Estimates, from a fitted model

Columns: ML-estimated thermal conductivity λ [W/(cm K)]; ML-estimated hardness [GPa]
NaPbBrO 0.010, 1.09
Mg5Si8Cd2F2O22 0.030, 8.1
iridium neodymium sulfide (Ir0.6Nd0.4S1.96) 0.068, 5.7
Er2Au12As7 0.09, 1.98
palladium cadmium sulfide (PdCdS2) 0.032, 1.85
silver cesium bromide (AgCs2Br3) 0.0031, 0.347
magnesium chromium ruthenium oxide (Mg3Cr2Ru3O12) 0.050, 12.8
hafnium manganese antimonide (HfMnSb) 0.09, 5.2
ZnO0.992Se0.008 0.31, 4.35
Ca0.89Mg0.11CO3 0.024, 3.06
magnesium sulfide (Mg3S4) 0.027, 2.89
CrP3 0.09, 9.5
Al-V-Cu compound AlVCu2 0.23, 3.87
calcium gold sulfide (CaAuS3) 0.016, 1.77
Tm-Ni-Pb compound Tm2Ni2Pb (Cmmm, #65) 0.24, 4.09
rubidium potassium mercury fluoride (Rb0.6K0.4HgF3) 0.013, 1.26